Surrogate-model predictions

crystal  method  remark  W_sep [J m⁻²]
I-43m Pd16S7(110) on Fddd RuAl2(111)  ML-r2SCAN+rVV10  this method failed a lab check: work of separation  3.49
Pm-3m LaZn(110) on Fm-3m InTe(111)  ML-r2SCAN+rVV10  -  1.88
I4/mcm Mo5Si3(100) on P213 RhSi(110)  ML-r2SCAN+rVV10  -  3.87
CuAu(101) coating on BeAl2O4(101) (olivine type)  ML-r2SCAN+rVV10  this method failed a lab check: a work of adhesion's change between two substrates  1.1